Learned estimates of DFT results for materials that may not exist (not calculations)

Cd$_2$La$_3$SbSe$_8$ in R$\bar{3}$m, #166
functional: ML-HSE06
predicted energy band gap: 1.54 eV

film of Ga on BAs(001)
functional: ML-r2SCAN with HSE06 band edges
remark: this method failed a lab check
electron Schottky barrier: 1.33 eV

Ca0.5Pb0.5SnO3/CaHf0.25Sn0.75O3 on KTaO3(001)
functional: an ML model of a dielectric-dependent hybrid + SOC
remark: this method failed a lab check
conduction band step from Ca$_{0.5}$Pb$_{0.5}$SnO$_3$ to CaHf$_{0.25}$Sn$_{0.75}$O$_3$: 0.74 eV

NaAl$_3$ in Cmcm, #63, migration of the aluminum vacancy, path: the easiest
functional: ML-r2SCAN on a learned potential's paths
diffusion energy barrier: 0.45 eV

LuAs₃O₉ in Cc, No. 9, 300 K
functional: ML-r2SCAN
lattice contribution to thermal conductivity in the isotopically pure limit: 1.21 W/m·K

β-mercuric chromate
functional: ML-r2SCAN+U
shear modulus G: 14.3 GPa

Sr$_3$ScInSb$_4$ in C2, #5
functional: ML-r2SCAN
average LTC at 300 K excluding isotope scattering, from r2SCAN Boltzmann transport calculations: 1.03 W/m·K

scandium oxide (Sc$_2$O$_3$) in Ia$\bar{3}$, #206, polonium dopant on an oxygen site
functional: ML-HSE06
remark: further charges may be stable
E(0/-1) - E$_{VBM}$: 4.11 eV

LiCdAlSe$_3$ in Pnnm, #58
functional: ML-r2SCAN
shear modulus G: 15.7 GPa

amorphous Al56Si30Ni14 oxide
functional: ML-r2SCAN with HSE06's shift
remark: a learned potential made the glass; this method failed a lab check
predicted Tauc band gap: 5.02 eV

RbAl$_{23}$O$_{34}$ in Amm2, #38
functional: ML-HSE06
ε$_s$: 8.5

CuTe(001) [Pmmn]/Y$_2$C$_3$(100) [I$\bar{4}$3d]
functional: ML-r2SCAN+rVV10
remark: this method failed a lab check
work of separation: 1.24 J m-2

In0.8125Ga0.1875As/GaP0.5Sb0.5 on InP(001)
functional: ML-HSE06 + SOC
remark: this method failed a lab check
valence band step from GaP$_{0.5}$Sb$_{0.5}$ to In$_{0.8125}$Ga$_{0.1875}$As: -0.19 eV

Th3CuGe2 in Pnma, (102) surface
functional: ML-r2SCAN
γ$_{surf}$: 1.28 J m-2

LaH$_2$(110) [Fm$\bar{3}$m]/Bi$_2$Se$_3$(0001) [R$\bar{3}$m] Schottky contact
functional: ML-r2SCAN+rVV10 with HSE06 band edges
remark: this method failed a lab check
electron Schottky barrier: -0.80 eV

WMnRuZn in F-43m
functional: ML-r2SCAN
bulk modulus B$_0$: 202 GPa